# Learned estimates of DFT results for known or invented materials (not first-principles results)

ML-r2SCAN with HSE06's shift run on glassy La0.43Sc0.33Si0.19Hf0.05O1.62 (remark: a learned potential made the glass; this method failed a lab check) finished: estimated Tauc gap = 5.6 eV
ML-HSE06+SOC run on SiGe (Ge fraction 0.53125)/Si heterojunction grown on GaAs(110) (remark: this method failed a lab check) finished: electron barrier from the first layer into the second = -0.3 eV
ML-r2SCAN run on monoclinic InRhS4 (P21/c) finished: energy of formation = -0.5 eV per atom
ML-r2SCAN run on triclinic Al3TlZn10O14 (P1), (110) facet finished: surface energy = 0.9 J/m²
ML-r2SCAN run on tetragonal ZnCl2 (P42/mnm), (110) facet finished: surface energy = 0.2 J/m²
ML-r2SCAN run on orthorhombic CaCoB4 (Pbam), neutral vacant boron site (Va(B)), B-rich finished: defect formation energy = 2.3 eV
ML-r2SCAN+rVV10 run on P41212 TeO2(101) on Fm-3m SrTe(100) (remark: this method failed a lab check) finished: work of separation = 0.6 J/m²
ML-r2SCAN with hybrid band edges run on a-Ti0.6Ta0.4O1.89Ga0.21/GaN heterojunction (remark: a learned potential made the glass; this method failed a lab check) finished: electron barrier = 0.9 eV